## Sr4MgTa3 (Pmm2)
ML-r²SCAN results
interband ε2 (1 eV): 26

## BaGa3 (P3121)
ML-r²SCAN results
interband ε2 (1 eV): 29